Neural-network predictions for materials that may not exist (not first-principles results)

When Na$_2$PbPtS$_4$ (C2/c) is calculated with ML-r2SCAN+rVV10 and r2SCAN, the stabilisation energy of the electron polaron is 35 meV.
We ran ML-DFT-r2SCAN on KSmS2 (R-3m) and found that its stabilisation energy of the electron polaron is 73 meV.
We ran ML-DFT-r2SCAN on CaP8Pb13O34 (P-1) and found that its stabilisation energy of the electron polaron is 165 meV.
We ran ML-r2SCAN+rVV10 and r2SCAN on K3NbTeS3 (P4/mmm) and found that its stabilisation energy of the electron polaron is 62 meV.
We ran ML-DFT-r2SCAN on CaAlSi4N7 (P63mc) and found that its stabilisation energy of the electron polaron is 121 meV.
We ran ML-DFT-r2SCAN on Hf$_3$O$_3$N$_2$ (Cmcm) and found that its stabilisation energy of the electron polaron is 184 meV.
We ran ML-DFT-r2SCAN on BaLaAl3O7 (Cmm2) and found that its stabilisation energy of the electron polaron is 150 meV.
When TeO3 (Cmcm) is calculated with ML-DFT-r2SCAN, the stabilisation energy of the electron polaron is 99 meV.
We ran ML-DFT-r2SCAN on Fr$_2$ZrO$_3$ (Pnma) and found that its stabilisation energy of the electron polaron is 103 meV.
When Sr$_4$Ag$_2$O (I4mm) is calculated with ML-r2SCAN+rVV10 and r2SCAN, the stabilisation energy of the electron polaron is 31 meV.
When BaSiAg2Ge2Te2S4 (P-1) is calculated with ML-DFT-r2SCAN, the stabilisation energy of the electron polaron is 26 meV.
We ran ML-DFT-r2SCAN on CdHg$_2$GaS$_4$ (I$\bar{4}$2m) and found that its stabilisation energy of the electron polaron is 17 meV.
When AuSbO$_3$ (R$\bar{3}$) is calculated with ML-DFT-r2SCAN, the stabilisation energy of the electron polaron is 47 meV.
We ran ML-DFT-r2SCAN on calcium thiogallate (Cccm) and found that its stabilisation energy of the electron polaron is 52 meV.
We ran ML-DFT-r2SCAN on Cs5MgTl3Hg3S9 (P2/c) and found that its stabilisation energy of the electron polaron is 54 meV.
When Ag$_2$AlBr$_5$ (Pnnm) is calculated with ML-DFT-r2SCAN, the stabilisation energy of the electron polaron is 35 meV.
We ran ML-r2SCAN+rVV10 and r2SCAN on KPrSe2 (R-3m) and found that its stabilisation energy of the electron polaron is 50 meV.
We ran ML-r2SCAN+rVV10 and r2SCAN on BaYAgSeO$_2$ (R$\bar{3}$m) and found that its stabilisation energy of the electron polaron is 66 meV.
When LiInSi$_4$PRuO$_{14}$ (P$\bar{1}$) is calculated with ML-DFT-r2SCAN, the stabilisation energy of the electron polaron is 286 meV.
We ran ML-r2SCAN+rVV10 and r2SCAN on zinc gallium telluride (P$\bar{4}$2m) and found that its stabilisation energy of the electron polaron is 6 meV.
We ran ML-DFT-r2SCAN on Pr$_2$Hf$_2$O$_7$ (Fd$\bar{3}$m) and found that its stabilisation energy of the electron polaron is 177 meV.
We ran ML-DFT-r2SCAN on Be$_4$Pa$_2$O$_9$ (P$\bar{3}$c1) and found that its stabilisation energy of the electron polaron is 373 meV.
When ScLaO$_3$ (R3c) is calculated with ML-DFT-r2SCAN, the stabilisation energy of the electron polaron is 284 meV.
We ran ML-DFT-r2SCAN on gadolinium oxysulfide (Pmmn) and found that its stabilisation energy of the electron polaron is 111 meV.